Machine-learning estimates, not calculations

The nearest-neighbour configuration of the Br-on-O substitution and the Na interstitial in m-HfO2 was studied in ML-predicted HSE06, where its neutral binding energy equals 0.87 eV.